Rough figures, taken from calculations and perturbed at random.

For the upper bound on the migration barrier (within the (1 0 0) plane) of Ni_i migration in orthorhombic disilicon dinitride oxide (q=+1, unpaired electrons: 1), approximate r²SCAN yields 2.97 eV.
Within approximate HSE06, the binding energy (positive if they attract) (between neutral defects) for S replacing As complexed with Si replacing In (S_As–Si_In) in CuAu-I ordered In0.5Ga0.5As (P-4m2, chemically ordered alloy) comes to -0.4 eV.
The approximate r²SCAN upper bound on the migration barrier (in all three dimensions) for P_i migration in β-gallium sesquioxide (q=+5) (remark: In r2SCAN a form with the displaced host atom further from the guest, or the host further rearranged, lies up to 0.2 eV below the lowest compact form) is about 3.12 eV.
The approximate r2SCAN+rVV10 with HSE06 band edges electron barrier for fcc Co (100) on a CaTiO3 (010) substrate (remark: this method failed a lab check: a barrier's change between two metals on one substrate) is about 0.60 eV.
For Y replacing Sn complexed with an O vacancy defect (Y_Sn–Vac_O) in alpha-tin(II) oxide (P4/nmm) (remark: Y_Sn–v_O(+1) has rearranged away from the named sites), the approximate HSE06 binding energy (positive if they attract) (between neutral defects) is about -0.15 eV.
The table lists the approximate r²SCAN segregation energy (from the interior of Si0.25Ge0.75) for the Ge/Si0.25Ge0.75(001) heterojunction with Cl incorporated interstitially at the interface (0.79×10¹⁴ cm⁻²) (remark: another sort of site lies lower; the alloy is an ordered stand-in) as 0.15 eV.
In this work, the segregation energy per defect for a Σ3(110) twist grain boundary in Cu with S substituted at the loose site at the approximate r2SCAN (Ansatz, on a learned potential's structure, mesh ang: 32) level is -0.8 eV.
For Sr replacing Zr complexed with Ta replacing Zr (Sr_Zr–Ta_Zr) in monoclinic zirconium(IV) oxide (P21/c), the metastable transition level above valence band (0/-1) at the approximate r²SCAN level of theory is about 0.33 eV.
With exchange and correlation described by approximate HSE06+SOC, the segregation energy from the bulk for the arsenic dopant replacing silicon at site 1 of atomic plane 5 (coordinated by 4 Si) at the interface between silicon and amorphous Ti0.50Si0.50, sample 3 is -0.28 eV.
For a largely disordered Y3Ti gate on amorphous ZrO2, interfacial oxygen 7 nm⁻² (remark: a learned potential made the glass), approximate r²SCAN gives the unrelaxed work of separation as about 4.53 J/m².
Here the hole barrier from the first layer into the second for Al0.25Ga0.75As0.1875P0.8125/AlAs0.125P0.875 on AlAs0.125P0.875(110) is given by approximate HSE06+SOC as about 0.7 eV.
For Al replacing Zr complexed with N replacing O (Al_Zr–N_O) in monoclinic ordered Hf0.5Zr0.5O2 (Pc, chemically ordered alloy), the approximate HSE06 metastable transition level below conduction band (0/-1) is about 3.4 eV.
